# Machine-learning estimates for real and hypothetical materials (not first-principles results)

When Cr3SF7 (P3m1) is calculated with ML-r²SCAN+U+rVV10, the effective mass of holes is 11.0 m0.

We ran ML-r2SCAN on a-BMgOxNy (B:Mg = 81:19, O:N = 61:39) (remark: a learned potential made the glass) and found that its dielectric constant κ (static) is 5.66.

When a RuB2 (001) (Pmmn) contact on La2O2Se (01-11) (P-3m1) is calculated with ML-r²SCAN+rVV10 with HSE06 band edges (remark: this method failed a lab check), the φBn is 1.26 eV.

When N on Te's site in Mg2TeS (I-42d) is calculated with ML-HSE06 (remark: further charges may be stable), the (0/-) thermodynamic transition level above the valence band edge is 0.65 eV.

When C8H12FClO4S (P-1) is calculated with ML-r²SCAN+rVV10, the effective mass of holes is 11.6 m0.

When a-Si0.11Se0.27S0.62 is calculated with ML-r²SCAN+D3 (remark: a learned potential made the glass), the estimated bandgap energy with band tails omitted is 2.21 eV.

We ran ML-r²SCAN+rVV10 on P4H7N3O2 (P2_1/c) and found that its effective mass of electrons is 2.05 m0.

When Sr2Au4GaSi3 (P-4m2) is calculated with ML-r2SCAN, the estimated E_gap is 0.00 eV.

When Co2MnSc (P4/mmm) is calculated with ML-r2SCAN, the formation energy from the elements is -0.18 eV atom⁻¹.

When O on P's site in P (Cmce) (in the growth that favours it most) is calculated with ML-r²SCAN+rVV10 with HSE06 band edges (remark: further charges may be stable), the energy of defect formation with the Fermi level at the gap centre is 2.06 eV.

We ran ML-DD-RSH-CAM on a missing arsenic atom (v_As) in Mg2Ge2AsP3 (C2) (remark: further charges may be stable) and found that its (+/0) thermodynamic transition level above the valence band edge is 0.65 eV.

When PdCuC (P63/mmc) is calculated with ML-r2SCAN, the bulk modulus K is 189 GPa.

When Rh3PdAl4Sc8 (Pmmn) is calculated with ML-r2SCAN, the Drude plasma frequency is 2.28 eV.

We ran ML-r²SCAN+rVV10 on amorphous Sc66Ni34 oxide (remark: a learned potential made the glass) and found that its density is 4.35 g/cm3.

We ran ML-r2SCAN on the (001) surface plane of MnPd2Si (Imm2) and found that its E_surf is 1.41 J/m2.

When Ta5NbZnMo5W8 (P4/mmm) is calculated with ML-r2SCAN, the estimated E_gap is 0.00 eV.